Estimates from a network trained on simulations for known or invented materials (not simulated directly).

ML-r2SCAN meta-GGA run on RaPuZnCdO₆ (space group P1, #1) finished: shear modulus = 35.7 GPa
ML-r2SCAN+rVV10 run on amorphous As51Sb8Ta41 (remark: a learned potential made the glass) finished: formation energy = -0.28 eV/atom
ML-r2SCAN meta-GGA run on Sc2InGe2 (space group P4/mbm) finished: resistivity at 300 K = 46.0 μΩ cm
ML-r2SCAN+rVV10 run on Co₂TcTe₄ (space group C2/m, #12) finished: energy of formation = -0.09 eV per atom
ML-r2SCAN meta-GGA run on Y₃GaO₇ (space group P1̄, #2), neutral missing O atom, O-rich finished: defect formation energy = 0.77 eV
ML-HSE06 hybrid DFT run on a-MgGaAlOxNy (Mg:Ga:Al = 48:33:19, O:N = 63:37) (remark: a learned potential made the glass) finished: predicted gap with tail states = 3.21 eV
ML-r2SCAN with HSE06 band edges run on CaAgCuCl4 (space group C2/m), Cu vacancy, in the growth that favours it most (remark: further charges may be stable) finished: formation energy with Fermi level in mid gap = -0.39 eV
ML-r2SCAN meta-GGA run on SrMgTh₂N₄ (space group Cmcm, #63) finished: predicted band gap = 1.55 eV
ML-r2SCAN+rVV10 with HSE06 band edges run on PdGa(110) (P2₁3)/CaHI(001) (P4/nmm) (remark: this method failed a lab check) finished: electron barrier = 1.40 eV
ML-r2SCANh run on Ti3Cd2Bi2O11 (space group P1) finished: energy of formation = -2.33 eV per atom
ML-r2SCAN meta-GGA run on a-SiO₂/a-HfO₂ (oxide layer: 50% Lu + 50% Rb) (remark: a learned potential made the glass; this method failed a lab check; the HfO2 is largely crystalline) finished: threshold shift = -1.133 V
ML-r2SCAN meta-GGA run on Li4AlNbO6 (space group C2), neutral Nb vacancy, Nb-rich finished: defect formation energy = 14.98 eV